Estimates, from a fitted model

# ML-estimated lattice constant c [angstroms]; ML-estimated formation enthalpy [eV/atom]; ML-estimated volume per atom [Å³ per atom]; ML-estimated melting point T_m [K]; ML-estimated thermal conductivity k [W/(m K)]
NdCu1.32In0.68 [P6_3/mmc]: 6.3 -0.37 21 1185 11.2
CuRb4Cl6 [R-3c]: 15.6 -1.85 30 743 0.76
Pr3Co29Si4Ge10 [P4/nmm]: 7.5 -0.39 13.0 1473 4.86
Hf5Na4O12 [P-3m1]: 11.3 -3.29 13.1 2157 3.70
HfAu1.83Al0.17 [P-62m]: 7.3 -0.58 18.0 1768 9.8
Al2Fe4CoP [I4/mcm]: 9.3 -0.38 11.6 1534 9.3
GaPrSi [P6/mmm]: 11.0 -0.75 21 1655 3.54
CoCeAsO [P4/nmm]: 8.9 -1.95 16.8 1861 3.79